Output of a DFT surrogate:

According to ML-r²SCAN, Rh₃Sn₈GaHf₂₄ (space group C2/m, #12) has an E_coh with spin-orbit coupling of 5.68 eV/atom.

At the ML-r²SCAN level, Mo₄Zn₃Al₄C₃ (space group P3m1, #156) shows a ratio of bulk to shear moduli (K/G) of 1.65.